| Formula | Symmetry | Functional | Electron DOS effective mass [m0] |
|---|---|---|---|
| Ba3InSb3 (barium indium antimonide) | Pnma, no. 62 | ML-r²SCAN+rVV10 | 0.50 |